tetragonal MoMnCo2 (space group P4/mmm) was studied in ML-r2SCAN, where its incompressibility equals 187 GPa.
Within ML-r2SCAN, Li5Tb4Si4O16F (space group I-4) is found to have an incompressibility of 123 GPa.
monoclinic Zn2GeZrN4 (space group Pc) was studied in ML-r²SCAN+rVV10, where its incompressibility equals 176 GPa.
Within ML-r2SCAN, orthorhombic Tb2In2SiGeO10 (space group P212121) is found to have an incompressibility of 145 GPa.
monoclinic CeThTi6O16 (space group Cm) was studied in ML-r2SCAN, where its incompressibility equals 168 GPa.
Within ML-r2SCAN, monoclinic Sr2Ge2In3 (space group C2/m) is found to have an incompressibility of 42.7 GPa.
monoclinic PaP2O7 (space group P21) was studied in ML-r2SCAN, where its incompressibility equals 55 GPa.
Within ML-r2SCAN, Zn2Ga3CuPd3 (space group P4mm) is found to have an incompressibility of 134 GPa.